Machine-learning estimates, not calculations

ML-r2SCAN+rVV10 gives P63/mmc C(0001) on P-4m2 AlInAs2(100) [zincblende (110)] (remark: this method failed a lab check: work of separation) a work of interfacial separation of 0.25 J/m2.
ML-r2SCAN+rVV10 predicts that Pm-3m TiRe(110) on Pbcn Rh2S3(010) (remark: this method failed a lab check: work of separation) has a work of interfacial separation of 4.05 J/m2.
ML-r2SCAN+rVV10 gives hexagonal VB$_{2}$ (10$\bar{1}$2) on top of tetragonal CaHCl (001) (remark: this method failed a lab check: work of separation) a work of interfacial separation of 0.49 J/m2.
ML-r2SCAN+rVV10 predicts that rock-salt HoAs (100) on top of cubic SnF$_{3}$ (100) (remark: this method failed a lab check: work of separation) has a work of interfacial separation of 0.87 J/m2.
ML-r2SCAN+rVV10 predicts that orthorhombic ZrGe$_{2}$ (001) on top of trigonal BeF$_{2}$ (10$\bar{1}$1) (remark: this method failed a lab check: work of separation) has a work of interfacial separation of 0.64 J/m2.
ML-r2SCAN+rVV10 gives orthorhombic YGe (111) on top of hexagonal MoC (11$\bar{2}$0) a work of interfacial separation of 2.97 J/m2.
ML-r2SCAN+rVV10 gives bcc Li (100) on top of monoclinic Zn$_{3}$Mo$_{2}$O$_{9}$ (10$\bar{2}$) (remark: this method failed a lab check: work of separation) a work of interfacial separation of 1.73 J/m2.
ML-r2SCAN+rVV10 gives R-3 MgPdF6(0001) on P3121 AlPO4(0001) a work of interfacial separation of 1.76 J/m2.
ML-r2SCAN+rVV10 gives fcc Ag (100) on top of tetragonal Ni$_{2}$B (110) a work of interfacial separation of 2.76 J/m2.
ML-r2SCAN+rVV10 predicts that P63/mmc TaS2(0001) on P-1 Nb2Se9(001) (remark: this method failed a lab check: work of separation) has a work of interfacial separation of 0.19 J/m2.
ML-r2SCAN+rVV10 predicts that tetragonal VNi$_{3}$ (001) on top of AlB2-type YbSi$_{2}$ (11$\bar{2}$1) has a work of interfacial separation of 3.51 J/m2.
ML-r2SCAN+rVV10 predicts that monoclinic Ti$_{8}$Se$_{3}$ (20$\bar{1}$) on top of fcc Cu (100) has a work of interfacial separation of 3.53 J/m2.
ML-r2SCAN+rVV10 predicts that chalcopyrite MgGeP$_{2}$ (001) on top of tetragonal LaOF (001) has a work of interfacial separation of 1.41 J/m2.
ML-r2SCAN+rVV10 predicts that hexagonal MnAs (10$\bar{1}$0) on top of cubic ZnS (100) (remark: this method failed a lab check: work of separation) has a work of interfacial separation of 0.75 J/m2.
ML-r2SCAN+rVV10 gives bcc Ta (100) on top of rhombohedral KYS$_{2}$ (10$\bar{1}$4) (remark: this method failed a lab check: work of separation) a work of interfacial separation of 1.22 J/m2.
ML-r2SCAN+rVV10 gives hexagonal BaAg$_{5}$ (10$\bar{1}$0) on top of cubic CoSi (100) a work of interfacial separation of 1.89 J/m2.
ML-r2SCAN+rVV10 predicts that CrB-type NiB (111) on top of hexagonal Zr (0001) has a work of interfacial separation of 4.36 J/m2.
ML-r2SCAN+rVV10 gives rock-salt LaBi (100) on top of trigonal Ti$_{2}$O (0001) a work of interfacial separation of 2.1 J/m2.
ML-r2SCAN+rVV10 predicts that L12 NbIr$_{3}$ (111) on top of antifluorite Na$_{2}$O (110) (remark: this method failed a lab check: work of separation) has a work of interfacial separation of 1.56 J/m2.
ML-r2SCAN+rVV10 gives antiperovskite Ti$_{3}$AlN (111) on top of hexagonal Hf$_{3}$Al$_{3}$C$_{5}$ (0001) a work of interfacial separation of 3.2 J/m2.
ML-r2SCAN+rVV10 gives a film of Ta (110) on IrO$_{2}$ (110) (remark: this method has passed no lab check, and failed one on pairs that react) a work of separation (WoS) of 4.99 J/m2.
ML-r2SCAN+rVV10 predicts that P63/mcm Y5Si3(0001) on Im-3m Ta(111) has a work of interfacial separation of 3.89 J/m2.
ML-r2SCAN+rVV10 predicts that CrB-type NiB (010) on top of β′-TaRu (101) has a work of interfacial separation of 4.27 J/m2.
ML-r2SCAN+rVV10 predicts that Im-3m Na(100) on Immm Na2PtO2(010) (remark: this method failed a lab check: work of separation) has a work of interfacial separation of 0.65 J/m2.
ML-r2SCAN+rVV10 gives a film of Au (001) on Ti-ended Ti$_{3}$AlC$_{2}$ (0001) (remark: this method has passed no lab check, and failed one on pairs that react) a work of separation (WoS) of 4.34 J/m2.
ML-r2SCAN+rVV10 predicts that monoclinic HfTe$_{3}$ (001) on top of orthorhombic SrRuO$_{3}$ (010) has a work of interfacial separation of 0.91 J/m2.
ML-r2SCAN+rVV10 predicts that cubic GaSb (110) on top of orthorhombic YF$_{3}$ (010) has a work of interfacial separation of 0.32 J/m2.
ML-r2SCAN+rVV10 predicts that cubic ZrRh$_{3}$ (100) on top of orthorhombic Ru$_{5}$Si$_{3}$ (110) has a work of interfacial separation of 4.43 J/m2.
ML-r2SCAN+rVV10 gives Pm-3m HoHg(111) on Fm-3m BaF2(111) (remark: this method failed a lab check: work of separation) a work of interfacial separation of 0.89 J/m2.
ML-r2SCAN+rVV10 gives orthorhombic MoP$_{2}$ (010) on top of hexagonal PbI$_{2}$ (0001) (remark: this method failed a lab check: work of separation) a work of interfacial separation of 0.23 J/m2.
ML-r2SCAN+rVV10 predicts that I-4 Zr3Te(110) on Fm-3m Pt(110) has a work of interfacial separation of 6.52 J/m2.
ML-r2SCAN+rVV10 predicts that P21212 Pd7Se4(110) on P4/mbm RbAlF4(100) (remark: this method failed a lab check: work of separation) has a work of interfacial separation of 0.46 J/m2.